ML-r2SCAN+rVV10 shifted to the HSE06 gap gives tetragonal Ag2CdSe4Si [I-42m] an ordinary-ray index of refraction at a wavelength of 589 nm of 2.81.
ML-r2SCAN+U shifted to the HSE06 gap gives trigonal CrO6TlW [P312] an ordinary-ray index of refraction at a wavelength of 589 nm of 2.63.